Compound & Functional & Free energy of segregation to grain boundaries [eV] \\
\hline
nitrogen in nickel at 700 K & ML-r2SCAN meta-GGA & -0.83 \\
carbon in nickel at 450 K & ML-r2SCAN meta-GGA & -0.82 \\
strontium in cobalt at 750 K & ML-r2SCAN meta-GGA & -1.98 \\
gold in titanium at 800 K & ML-r2SCAN meta-GGA & -0.33 \\
I in Ta at 800 K & ML-r2SCAN meta-GGA & -1.21 \\
Hg in Mo at 500 K & ML-r2SCAN meta-GGA & -1.31 \\
gold in aluminum at 900 K & ML-r2SCAN meta-GGA & -0.43 \\
boron in titanium at 550 K & ML-r2SCAN meta-GGA & -0.40 \\
gold in titanium at 500 K & ML-r2SCAN meta-GGA & -0.34 \\
O in Ru at 900 K & ML-r2SCAN meta-GGA & -1.40 \\
gallium in aluminum at 550 K & ML-r2SCAN meta-GGA & -0.23 \\
Tl in Ni at 600 K & ML-r2SCAN meta-GGA & -0.98 \\
hydrogen in molybdenum at 650 K & ML-r2SCAN meta-GGA & -0.84 \\
lithium in iridium at 600 K & ML-r2SCAN meta-GGA & -0.37 \\
palladium in molybdenum at 850 K & ML-r2SCAN meta-GGA & -1.13 \\
Cr in Ru at 600 K & ML-r2SCAN meta-GGA & -0.18 \\